Approximate values from a learned model for known or invented materials.

Formula	Space group	Method	Effective hole mass [m0]
ordered Rb1.5Na0.5ThS3	C2/m	ML-r2SCAN+rVV10	3.3
Ga9 Mn1 Sb7 Se12 Sn1	P1	ML-r²SCAN	1.78
MgTeSeO6F2	P-6m2	ML-r2SCAN+rVV10	4.2
C6H4HgN4S2	C2/c	ML-r2SCAN+rVV10	4.1
CsAuTeSe2	C2/m	ML-r2SCAN+rVV10	0.83
silver chromium titanium sulfide (AgCrTiS4)	R3	ML-r²SCAN	0.73
C14H13N3OS	P-1	ML-r2SCAN+rVV10	9.2
ordered Li0.5Rb0.5I	P3m1	ML-r2SCAN+rVV10	2.08
Sr2PaP3	Fddd	ML-r2SCAN+rVV10	1.19
Mn2 S5 Sb2	I-43m	ML-r2SCAN+rVV10	2.18
Cu7AsS6	P213	ML-r²SCAN	3.09
La3Y2Cd5P5O5	R-3m	ML-r²SCAN	0.55
calcium cadmium phosphide (Ca2CdP2)	P6_3/mmc	ML-r²SCAN	0.45
lanthanum mercury oxide (La2Hg3O6)	C2/m	ML-r²SCAN	2.36
Ba2 Ge1 O6 Ti1	Pm-3m	ML-r²SCAN	1.80
NbPOCl8	Pnma	ML-r2SCAN+rVV10	8.6